Machine-learning estimates, not calculations

{"formula": "4H-SiC", "case": "Cr_C–V_C complex with charge +1", "xc": "estimated r2SCAN", "migration barrier [eV]": 5.4}
{"formula": "ZnO", "sg": "P63mc", "case": "S in interstitial configuration, q = +4, wurtzite", "xc": "ML-predicted r2SCAN", "hopping barrier for long-range diffusion [eV]": 1.59}
{"formula": "TiO2", "sg": "I41/amd", "case": "migration of interstitial gold, anatase, charge -1", "xc": "ML-estimated r2SCAN", "migration barrier [eV]": 0.99}
{"formula": "BeO", "sg": "P63mc", "case": "Re(i) with charge +1, wurtzite", "xc": "estimated r2SCAN", "migration barrier [eV]": 2.17}
{"formula": "rock-salt ZrN", "case": "Ag_N–V_N pair", "xc": "estimated r2SCAN", "migration enthalpy [eV]": 3.7}
{"formula": "monoclinic HfO2", "case": "0 state of diffusing Si interstitials", "xc": "estimated HSE06", "hopping barrier for long-range diffusion [eV]": 2.43}
{"formula": "Au", "sg": "Fm-3m", "case": "Mg migration by the vacancy mechanism, fcc, on Au's site, paired with a vacancy of Au", "xc": "surrogate r2SCAN", "kinetic barrier to long-range diffusion [eV]": 0.77}
{"formula": "YOF", "sg": "R-3m", "case": "Hf migration by the vacancy mechanism, rhombohedral, on Y's site, paired with a vacancy of Y, charge -2", "xc": "estimated r2SCAN", "energy barrier for diffusion (excluding formation) [eV]": 3.32}
{"formula": "monoclinic ZrO2", "case": "diffusing N interstitials in charge state +1", "xc": "ML-r2SCAN", "migration barrier [eV]": 2.36}
{"formula": "MgO", "case": "interstitial Pt atoms with charge 0, rock-salt", "xc": "estimated r2SCAN", "rate-limiting migration barrier [eV]": 0.86}
{"formula": "Si3N4", "sg": "P63/m", "case": "interstitially diffusing Lu, q = +1, β-phase", "xc": "ML-predicted r2SCAN", "activation energy for migration [eV]": 0.47}
{"formula": "α-Al2O3", "case": "+3 state of the interstitial As atom", "xc": "surrogate r2SCAN", "hopping barrier for long-range diffusion [eV]": 3}
{"formula": "HfSiO4", "case": "Se interstitial [0], zircon-type", "xc": "estimated r2SCAN", "long-range migration barrier [eV]": 0.42}
{"formula": "Y2O3", "case": "S_O bound to a nearest-neighbour O vacancy carrying total charge -2, bixbyite", "xc": "ML-r2SCAN", "migration barrier [eV]": 3.11}
{"formula": "zinc-blende GaAs", "case": "Ge in interstitial configuration in the -2 charge state", "xc": "ML-estimated r2SCAN", "migration enthalpy [eV]": 1.02}
{"formula": "zinc-blende ZnSe", "case": "interstitial Pt atoms with charge 0", "xc": "ML-predicted HSE06", "rate-limiting migration barrier [eV]": 0.73}
{"formula": "CaF2", "sg": "Fm-3m", "case": "vacancy-mediated As diffusion, fluorite-type, on Ca's site, paired with a vacancy of Ca, charge +1", "xc": "ML-estimated r2SCAN", "migration barrier [eV]": 2.29}
{"formula": "Cu", "case": "Te on Cu moving with a neighbouring V_Cu, fcc", "xc": "ML-estimated r2SCAN", "migration barrier [eV]": 0.84}
{"formula": "TaN", "case": "Fe on Ta moving with a neighbouring V_Ta, WC-type", "xc": "surrogate r2SCAN", "migration barrier [eV]": 2.98}
{"formula": "zinc-blende ZnS", "case": "F_S with a neighbouring V_S [+3]", "xc": "surrogate r2SCAN", "diffusion barrier [eV]": 1.56}
{"formula": "ZnTe", "sg": "F-43m", "case": "Sb in interstitial configuration in the +1 charge state, zinc-blende", "xc": "ML-r2SCAN", "hopping barrier for long-range diffusion [eV]": 0.63}
{"formula": "C", "case": "C-site Si with an adjacent C vacancy in charge state -1, diamond-cubic", "xc": "surrogate r2SCAN", "hopping barrier for long-range diffusion [eV]": 7.54}
{"formula": "Sc2O3", "sg": "Ia-3", "case": "interstitial Co atoms in the +2 charge state, bixbyite", "xc": "surrogate HSE06", "migration enthalpy [eV]": 1.47}
{"formula": "ZrSiO4", "case": "Hf_i(+4), zircon-type", "xc": "ML-predicted r2SCAN", "migration barrier [eV]": 1.04}